Calculated results with some random noise added

{"formula": "beta-Ga2O3", "sg": "C2/m", "case": "S at an O site beside N in place of one O atom", "xc": "approximate HSE06", "transition level above valence band (+3/+1) [eV]": 1.35}
{"formula": "wurtzite AlN", "sg": "P63mc", "case": "Be_Al substitutional defect adjacent to B at a site normally held by Al", "xc": "approximate HSE06", "neutral binding energy [eV]": 0.4}
{"formula": "α-Al2O3", "case": "C-on-Al substitution directly beside a vacancy on the O sublattice", "xc": "approximate HSE06", "remark": "C_Al–v_O can rearrange into a lower defect", "complex binding energy with E_F at mid-gap [eV]": 1.55}
{"formula": "fcc Au", "case": "Al on the Au site paired with a Au vacancy", "xc": "approximate r2SCAN", "kinetic barrier to long-range diffusion (in all three dimensions) [eV]": 0.38}
{"formula": "HfZrO4", "sg": "Pc", "case": "first-neighbour pair formed by a single Ga atom replacing Hf and a single Mg atom replacing Hf, an ordered alloy", "xc": "approximate HSE06", "remark": "the host may rearrange around Ga_Hf–Mg_Hf(0); the host may rearrange around Ga_Hf–Mg_Hf(-1)", "0/-1 thermodynamic level (from VBM) [eV]": 1.01}
{"formula": "anatase TiO2", "sg": "I41/amd", "case": "nearest-neighbour configuration of the H interstitial and N substituting for O", "xc": "approximate HSE06", "binding energy (positive if they attract) (N_O(-1) + H_i(+1) → N_O–H_i(0)) [eV]": 0.18}
{"formula": "3C-SiC", "case": "nearest-neighbour pair of one B atom in place of a host C atom and the C monovacancy", "xc": "approximate HSE06", "neutral-state association energy [eV]": 1.83}
{"formula": "bixbyite In2O3", "sg": "Ia-3", "case": "Ti substituting for In in the first coordination shell of one Ge atom in place of a host In atom", "xc": "approximate HSE06", "binding energy (positive if they attract) (Ge_In(+1) + Ti_In(+1) → Ge_In–Ti_In(+2)) [eV]": -0.59}
{"formula": "zinc-blende ZnTe", "case": "vacant Zn site next to the Al-on-Zn substitution", "xc": "approximate HSE06", "binding energy for all-neutral constituents [eV]": 2.62}
{"formula": "wurtzite GaN", "case": "C_N-Sc_Ga pair", "xc": "approximate HSE06", "E_B (neutral) [eV]": 0.11}
{"formula": "α-quartz SiO2", "case": "C-on-O substitution paired with B substituting for Si at nearest-neighbour distance", "xc": "approximate HSE06", "remark": "B_Si–C_O(+3) may not be converged; the host may rearrange around B_Si–C_O(+3)", "transition level above valence band (+3/+1) [eV]": 1.32}
{"formula": "hexagonal La2O3", "sg": "P-3m1", "case": "complex of Si at a site normally held by La and an extra O atom between lattice sites at nearest-neighbour separation", "xc": "approximate HSE06", "+3/+2 level relative to the VBM [eV]": 0.72}
{"formula": "hafnon, HfSiO4", "case": "La_Hf-Ti_Hf complex", "xc": "approximate HSE06", "CBM-referenced depth of ε(-2/-3) [eV]": 1.26}
{"formula": "zinc-blende GaAs", "sg": "F-43m", "case": "B on Ga's site next to a vacancy of Ga", "xc": "approximate HSE06", "remark": "B_Ga–v_Ga can rearrange into a lower defect; v_Ga can rearrange into a lower defect", "complex binding energy for total charge -2 [eV]": 0.2}
{"formula": "zinc-blende SiGe", "case": "P on Ge's site next to P on Ge's site, an ordered alloy", "xc": "approximate HSE06", "remark": "P_Ge–P_Ge can rearrange into a lower defect", "binding energy (positive if they attract) (P_Ge(+1) + P_Ge(+1) + e⁻ → P_Ge–P_Ge(+1)) [eV]": 0.02}
{"formula": "zinc-blende InP", "case": "Be on In's site next to Si on In's site", "xc": "approximate HSE06", "binding energy of the complex formed via Be_In(-1) + Si_In(+1) → Be_In–Si_In(0) [eV]": -0.21}
{"formula": "rock-salt MgO", "case": "B_Mg-V_Mg pair", "xc": "approximate HSE06", "binding energy (positive if they attract) (between neutral defects) [eV]": 6.89}
{"formula": "LaAlO3", "sg": "R-3c", "case": "In migration by the interstitial mechanism, rhombohedral, charge +3", "xc": "approximate HSE06", "remark": "The lowest form distorts the whole of the smaller supercell, so paths through it had only the larger one's lighter search", "hopping barrier for long-range diffusion (in all three dimensions) [eV]": 1.32}
{"formula": "rutile SnO2", "case": "Co in interstitial configuration with charge +3", "xc": "approximate r2SCAN", "remark": "At the highest saddle the closed shell isn't the lowest electronic state; If the spin changes on the way, to 2 unpaired electrons, the barrier in r2SCAN could be as low as 1.11 eV; If the spin changes on the way, to 2 unpaired electrons, the barrier in HSE06 could be as low as 0.92 eV; If the spin changes on the way, to 4 unpaired electrons, the barrier in r2SCAN in the smaller cell could be as low as 1.18 eV", "migration energy (along [0 0 1]) [eV]": 2.51}
{"formula": "monoclinic HfO2", "sg": "P21/c", "case": "C on the O sublattice as a nearest neighbour of the H_i defect", "xc": "approximate HSE06", "+3/+1 ionization level above the VBM [eV]": 2.45}
{"formula": "wurtzite BeO", "case": "Li_Be-Li_Be pair", "xc": "approximate HSE06", "energy released by the reaction Li_Be(0) + Li_Be(0) → Li_Be–Li_Be(0) [eV]": 0.57}
{"formula": "quartz-type GeO2", "case": "fluorine in place of one oxygen atom next to phosphorus in place of one germanium atom", "xc": "approximate HSE06", "remark": "F_O–P_Ge(0) has rearranged away from the named sites", "binding energy of the neutral pair [eV]": 1.99}
{"formula": "Cu2O", "sg": "Pn-3m", "case": "Cl on the O sublattice adjacent to Na occupying one Cu site", "xc": "approximate HSE06", "binding energy with pair and constituents neutral [eV]": 0.37}
{"formula": "2H-MoS2", "sg": "P63/mmc", "case": "single Re atom replacing Mo next to H at an interstitial site", "xc": "approximate HSE06", "remark": "the donor level of Re_Mo is probably too deep", "binding energy (positive if they attract) (Re_Mo(+1) + H_i(+1) → Re_Mo–H_i(+2)) [eV]": -1.02}
{"formula": "bixbyite Y2O3", "case": "first-neighbour pair formed by the O vacancy and Si on the Y sublattice", "xc": "approximate HSE06", "binding energy of the +1 complex [eV]": 1.06}
{"formula": "monoclinic ZrO2", "case": "Cl on interstitial sites [-1]", "xc": "approximate r2SCAN", "remark": "The r2SCAN search in 240 sites also met a path whose top is at only about 1.1 eV", "migration barrier (within the (1 0 0) plane) [eV]": 1.5}
{"formula": "Ge", "case": "diffusing Ru interstitials [0], diamond-cubic, unpaired electrons: 2", "xc": "approximate HSE06", "migration barrier (in all three dimensions) [eV]": 0.58}
{"formula": "C", "sg": "Fd-3m", "case": "As_C bound to a nearest-neighbour C vacancy with charge -1, diamond-cubic", "xc": "approximate r2SCAN", "remark": "r2SCAN's barrier changed by -0.77 eV from the smaller supercell to the larger, so it may not be converged in the cell's size", "migration enthalpy (in all three dimensions) [eV]": 8.83}
{"formula": "CaF2", "case": "Cl interstitial [-1], fluorite-type", "xc": "approximate HSE06", "remark": "In r2SCAN a form with the displaced host atom further from the guest, or the host further rearranged, lies up to 0.5 eV below the lowest compact form; The lowest form's or the saddle's largest moves, in the smaller cell and then in HSE06, add up to over 0.8 Å, so HSE06's value is less sure", "migration barrier (in all three dimensions) [eV]": 0.69}
{"formula": "silicon", "case": "Al_Si-Pt_Si pair", "xc": "approximate HSE06", "binding energy, neutral complex from neutral partners [eV]": 1.26}
{"formula": "cubic AlAs", "case": "V_Al vacancy", "xc": "approximate HSE06", "remark": "v_Al can rearrange into a lower defect", "thermodynamic charge transition level (-2/-3) from the valence band [eV]": 1.7}
{"formula": "BN", "case": "-1 state of As on interstitial sites, hexagonal", "xc": "approximate HSE06", "migration barrier (within the (0 0 1) plane) [eV]": 0.38}